Estimates for ideal, clean interfaces

According to surrogate r2SCAN+rVV10, Ccce AuSn4(010) on Pm-3m RbCaF3(100) (remark: this method failed a lab check: work of separation) has a work per unit area to separate the interface into two free surfaces of 0.4 J m⁻².
At the surrogate r2SCAN+rVV10 level, Fm-3m NiSi2(111) on Pnma IrSi(101) shows a work per unit area to separate the interface into two free surfaces of 2.7 J m⁻².
At the surrogate r2SCAN+rVV10 level, the Au (100)/RbTbSe2 (0001) interface (remark: this method failed a lab check: work of separation) shows a work per unit area to separate the interface into two free surfaces of 0.5 J m⁻².
At the surrogate r2SCAN+rVV10 level, the MgCu2 (100)/LaMg3 (100) interface shows a work per unit area to separate the interface into two free surfaces of 2.2 J m⁻².
At the surrogate r2SCAN+rVV10 level, the Ti2O (01-11)/cubic C (111) interface (remark: this method failed a lab check: work of separation) shows a work per unit area to separate the interface into two free surfaces of 5.3 J m⁻².
According to surrogate r2SCAN+rVV10, the CdCl2 (0001)/GaF3 (01-12) interface has a work per unit area to separate the interface into two free surfaces of 0.2 J m⁻².
At the surrogate r2SCAN+rVV10 level, Pm-3m TmTl(110) on Fm-3m NiSi2(110) shows a work per unit area to separate the interface into two free surfaces of 2.6 J m⁻².
At the surrogate r2SCAN+rVV10 level, P6222 NbGe2(10-11) on Pm-3m YbPd(111) shows a work per unit area to separate the interface into two free surfaces of 2.8 J m⁻².
At the surrogate r2SCAN+rVV10 level, Fd-3m Fe3O4(100) on Fd-3m MgRh2O4(100) (remark: this method failed a lab check: work of separation) shows a work per unit area to separate the interface into two free surfaces of 3.8 J m⁻².
According to surrogate r2SCAN+rVV10, the NdPt2 (111)/BaO (100) interface (remark: this method failed a lab check: work of separation) has a work per unit area to separate the interface into two free surfaces of 1.3 J m⁻².
According to surrogate r2SCAN+rVV10, P-1 Bi4O7(010) on P63/mmc YSF(0001) has a work per unit area to separate the interface into two free surfaces of 1.6 J m⁻².
At the surrogate r2SCAN+rVV10 level, the In (101)/CrO2 (100) interface shows a work per unit area to separate the interface into two free surfaces of 1.2 J m⁻².